Estimates, from a fitted model

# ML-estimated formation energy [eV/atom]; ML-estimated Hill shear modulus [gigapascals]
SmIn0.02Au0.98O2.985: -2.1, 53
BiN: 0.37, 50
Ba3Cr2LuN7: -1.0, 47.5
BiInK6Se6: -1.1, 9.2
Rb3AsS4: -1.1, 6.4
Cs2KYCl6: -2.5, 9.4
LiMnAsO4: -2.0, 42.7
MgAl2Pd: -0.55, 48.3
O7Ta2Zn2: -2.6, 65
OOs: -0.50, 104
Cs2S3Sm2Te4: -1.4, 17.4
Ag2S9Ti4 (C2/m): -1.2, 23.6
H2CrO4: -1.3, 11.0
AlFeNi2: -0.34, 56
Rb2SnF6: -3.0, 12.5
F4RbSc: -3.9, 27.3
Pd2SiTi: -0.75, 40.6
Ge2O11Sr3Ti2: -3.0, 76
BeAl3Pb5Cl21: -1.5, 7.3
Br6PtRb2: -1.2, 7.0
AgBRuBr7: -0.48, 5.9
YCo0.9Zn0.1O2.982 (Pnma): -2.7, 89
CsIBr2: -1.2, 4.81
Co0.7LiMg1.3O4: -2.0, 57
CsF4Nd: -3.9, 19.9
Ir2Se3Sm3Te6Tl3: -0.9, 21.1
I5Ta: -0.47, 7.1
Se15Si4: -0.34, 7.7
AsF2IO2 (Cmcm): -1.3, 10.3
Ca3Mn1.55Ru0.45O7: -2.6, 66
O2Sc: -3.3, 88
Hf4Te: -0.47, 51